Estimated by a model fitted to DFT

When tetragonal Pd$_{4}$S (001) covered by cubic HfN (100) is calculated with estimated r²SCAN+rVV10, the work per unit area to separate the interface into two free surfaces is 3.3 J/m².

When a Li (110)/tetragonal zirconia-structured HfO$_{2}$ (101) stack is calculated with estimated r²SCAN+rVV10 (remark: this method failed a lab check: a work of adhesion's change between two substrates), the reversible work per unit area to separate the interface into two free surfaces is 1.4 J/m².

When monoclinic V$_{2}$O$_{5}$ (001) covered by cubic RuAl (111) is calculated with estimated r²SCAN+rVV10 (remark: this method failed a lab check: work of separation), the work per unit area to separate the interface into two free surfaces is 2.5 J/m².

When Cmcm YGe3(021) on P63/mmc MgMoN2(10-12) is calculated with estimated r²SCAN+rVV10 (remark: this method failed a lab check: work of separation), the work per unit area to separate the interface into two free surfaces is 1.8 J/m².

We ran estimated r²SCAN+rVV10 on zinc-blende AlSb (111)B covered by CsCl-type TbZn (111) (remark: this method failed a lab check: work of separation) and found that its work per unit area to separate the interface into two free surfaces is 2.4 J/m².

When delafossite CuCrO$_{2}$ (1$\bar{1}$02) covered by tetragonal GeO$_{2}$ (110) is calculated with estimated r²SCAN+rVV10, the work per unit area to separate the interface into two free surfaces is 2.2 J/m².

When orthorhombic RuP$_{2}$ (101) covered by tetragonal Cu$_{2}$CdSiTe$_{4}$ (001) is calculated with estimated r²SCAN+rVV10, the work per unit area to separate the interface into two free surfaces is 1.2 J/m².

We ran estimated r²SCAN+rVV10 on cubic BAs (100) covered by cubic ZrC (100) (remark: this method failed a lab check: work of separation) and found that its work per unit area to separate the interface into two free surfaces is 2.9 J/m².